Wherever a method is named below, the value is a machine-learned estimate of what it would give, not a calculation or measurement. Some random noise has been added.

Method: estimated r2SCAN; property: segregation energy (best interface site versus semiconductor bulk, negative values favour pile-up); structure: an interface between Hf2Si (CuAl2 type) and Ge(001) containing Mg on a host lattice site (remark: an idealized interface); value: -1.2 eV.
For the Cr3Si/Si(001) interface with C at an interstitial site (remark: an idealized interface), estimated r2SCAN gives the bulk-to-interface transfer energy (dopant energy at the best interface site minus that in the semiconductor) as -2.8 eV.
Estimated r2SCAN+rVV10 film-substrate work of separation (including relaxation, with the impurity remaining on the surface where it is more stable) for a film of Bi(0001) on Ta-ended 211 MAX-type Ta2AlC(0001) with 9.0 atoms of N per square nanometre at the interface (remark: this method has passed no lab check, and failed one on pairs that react): about 0.5 J/m².
The estimated HSE06 value of the neutral complex binding energy for the 1NN complex of the Cu_i defect with C substituting for Al in θ-Al2O3 is about 1.4 eV.
As for the nearest-neighbour pair of the F-on-Ge substitution and interstitial Na in Ge, the pair binding strength (energy by which the neutral pair lies below its separate neutral constituents) with estimated HSE06 comes out at 1.65 eV.
For rhombohedral perovskite-type LaAlO3(10-10) covered first with 5.0 atoms/nm² of C and then with Ru(0001) (remark: not checked against measurements), we find the estimated r2SCAN relaxed work of separation (impurity left on the energetically preferred surface) to be 0.9 J/m².
For the pairing energy (isolated neutral defects minus neutral pair, positive if bound) of the nearest-neighbour pair of the F interstitial and a single Be atom replacing Ge in SiGe (F-43m), estimated HSE06 yields 1.7 eV.
The estimated r2SCAN result for the bulk-to-interface segregation energy of an extra Pd atom between lattice sites sitting between the C49-TiSi2 (C49) film and the SiGe(001) surface (remark: an idealized interface) is -1.6 eV.
Going by estimated HSE06, the neutral binding energy (referenced to the two isolated neutral defects, positive if pairing is favoured) for InGaAs2 containing the Te_As substitutional defect and Co substituting for In as nearest neighbours should be 0.2 eV.
With estimated HSE06, the attachment energy (one extra neutral interstitial joining a neutral cluster, positive if bound) for the Al_i defect added to the N3V cluster in Ge is 4.11 eV.
With the estimated r2SCAN functional, the segregation energy (negative when the best interface site is more stable than a site inside the semiconductor) for a single S atom replacing Si at the interface that Si(111) forms with PdH (remark: an idealized interface) works out to -1.29 eV.
Result for the Ru(0001)-on-molybdite-type MoO3(100) interface carrying N at 0.56 monolayer coverage (remark: this method failed a lab check: a work of adhesion's change between two substrates), estimated r2SCAN+rVV10 level, work of separation: 0.4 J/m².
Estimated relaxed work of adhesion for the In(101)/MoB2(10-14) (rhombohedral MoB2 structure) interface with 1/3 ML of F (remark: not checked against measurements) (estimated r2SCAN): 0.9 J/m².
The predicted incremental binding energy (separate cluster and interstitial minus the combined complex, all neutral) for germanium containing an extra B atom between lattice sites attached to a monovacancy with one B substituted in its first shell, using estimated HSE06, is 6.0 eV.
Our estimated r2SCAN estimate of the dopant segregation energy (positive if the dopant prefers the semiconductor interior to every interface site) for the Zn_i defect at an interface site in the VIr/SiGe(001) stack (remark: an idealized interface) is about -2.06 eV.
System: one W atom in an interstitial position paired with one N atom in place of a host Si atom at nearest-neighbour distance in silicon; functional: estimated HSE06; binding energy (neutral pair relative to its separate neutral parts, positive if bound): about 2.0 eV.
For the pair stabilization energy (energy saved by combining two neutral defects into a neutral complex) of the nearest-neighbour pair of Ni occupying one Si site and the Hf-on-Si substitution in SiGe, estimated HSE06 yields 0.7 eV.
